# Machine-learning estimates for known or invented materials (not calculations)

Sr₂La₄Sc₃TaN₁₀ (space group R3, No. 146) was studied in ML-r2SCAN, where its static εr equals 59.1.

Within ML-r2SCAN, KBaInWO₆ (space group F-43m, No. 216) is found to have a static εr of 23.6.

Within ML-r2SCAN0, Ca₃Al₄GeO₁₁ (space group P2₁, No. 4) is found to have a static εr of 8.5.

Cu2MnSiSe4 (space group I-42m) was studied in ML-r2SCAN and PBEsol+U, where its static εr equals 10.8.

CaTiV₂O₈ (space group C2/m, No. 12) was studied in ML-r2SCAN, where its static εr equals 21.3.

Within ML-r2SCAN+U and HSE06, CuRuTaO₆ (space group Pc, No. 7) is found to have a static εr of 43.1.

Ca₂FeBiO₆ (space group P2₁/c, No. 14) was studied in ML-r2SCAN0, where its static εr equals 21.3.

Within ML-r2SCAN, ScTaO₄ (space group I4₁md, No. 109) is found to have a static εr of 46.9.

Within ML-PBE0, Ba₂GeO₄ (space group I4/mmm, No. 139) is found to have a static εr of 18.4.

MgBe2(PO4)2 (space group C2/c) was studied in ML-r2SCAN, where its static εr equals 6.01.

La₃CuGeS₇ (space group P-1, No. 2) was studied in ML-r2SCAN and r2SCAN+rVV10, where its static εr equals 15.1.

Ca16Sn15WO48 (space group R3) was studied in ML-r2SCAN, with HSE06's ε∞, where its static εr equals 14.4.

Within ML-r2SCAN+U and HSE06, Cu₂NiSiO₅ (space group C2/c, No. 15) is found to have a static εr of 7.7.

CsMnBr₃ (space group I4/m, No. 87) was studied in ML-r2SCAN+U+rVV10 and HSE06, where its static εr equals 7.6.

MgScAlO₄ (space group Imma, No. 74) was studied in ML-r2SCAN, where its static εr equals 11.3.

Within ML-r2SCAN, P₂Ti₂O₇ (space group P2₁, No. 4) is found to have a static εr of 9.2.

Zn₃MnTe₄ (space group I-42m, No. 121) was studied in ML-r2SCAN, with HSE06's ε∞, where its static εr equals 9.7.

Within ML-r2SCAN and r2SCAN+rVV10, C6H3KF2O4 (space group Cc) is found to have a static εr of 4.32.

Within ML-r2SCAN, Ra₂As₂O₇ (space group P-1, No. 2) is found to have a static εr of 9.7.

Within ML-r2SCAN and r2SCAN+rVV10, SnSb2Te4 (space group R-3m) is found to have a static εr of 197.

Within ML-r2SCAN+U+rVV10 and HSE06, CaFeF₆ (space group P-1, No. 2) is found to have a static εr of 6.8.

Within ML-r2SCAN+U and HSE06, SrNi₂(AsO₄)₂ (space group I4₁/amd, No. 141) is found to have a static εr of 10.5.

Cu2(OH)3Br (space group C2/c) was studied in ML-r2SCAN+rVV10 and HSE06, where its static εr equals 6.9.

Fe5RhB2O12 (space group P21/m) was studied in ML-r2SCAN+U and HSE06, where its static εr equals 13.3.